Estimates, from a fitted model

Columns: ML-estimated lattice thermal conductivity [W/(m K)]; ML-estimated volume per atom V₀ [Å³]; ML-estimated bulk modulus B [GPa]; ML-estimated melting temperature [K]
gadolinium scandium iron antimonide (Gd2ScFeSb2) is 3.33 23.8 69 1647
intermetallic Tb0.95Yb0.05Ni0.74Bi1.9 is 1.49 24.4 76 1367
Cr0.3Fe1.7As is 2.96 12.78 143 1268
Pr5GeSb3 is 2.34 29.4 64 1947
cadmium palladium sulfide (CdPdS2) is 3.55 19.64 67 1200
Sr4As2Se is 1.30 30.6 41.6 1745
CsMnSi0.08Sb0.92 (P4/nmm) is 1.23 33.7 19.5 1074
YAs2Al is 4.91 23.5 67 1696
scandium bismuth selenide (Sc6Bi5Se) (C2/m, monoclinic) is 4.47 25.6 62 1977
ytterbium strontium iron antimonide (Yb0.8648Sr0.0752Fe4Sb12.07) is 1.22 22.2 90 1148
europium yttrium iron arsenide (Eu0.77Y0.23FeAs2) is 2.34 20.2 63 1488
cesium copper sulfide (Cs3Cu4S4) is 1.05 27.1 25.3 1071
TaCoSi (F-43m) is 20.4 13.44 230 2193
hafnium zirconium selenide (Hf0.7Zr0.3Se3) is 2.23 23.5 41.8 1463
Ti2GaFe2Sb4P is 3.25 18.75 89 1202
intermetallic CuPt2 is 4.46 14.05 232 1567
molybdenum tungsten sulfide (Mo0.03W0.97S2) is 99 17.74 57 1668
Ca3ZnAgSb2P is 1.34 24.9 49.6 1440
intermetallic CaInSn is 1.90 28.0 41.3 1093
strontium tin hafnium oxide (SrSn0.7Hf0.3O3) is 3.65 13.32 162 2384
Re0.6W0.4Si2.06 is 13.0 13.14 228 2189